Estimates for ideal, clean interfaces

Within surrogate r2SCAN+rVV10, the ScRh3(110) (Pm-3m)/Ag2BaS2(0001) (P-3m1) interface (remark: this method failed a lab check: work of separation) is found to have an ideal work of separation (W_sep) of 2.1 J m-2. the MgTe(10-10) (P63mc)/SnNb2O6(100) (C2/c) interface was studied in surrogate r2SCAN+rVV10, where its ideal work of separation (W_sep) equals 0.3 J m-2.